{"compound": "Al(110) deposited on Ge2ON2(100)", "method": "ML-r²SCAN+rVV10", "remark": "this method failed a lab check", "work of interfacial separation [J/m^2]": 3.3}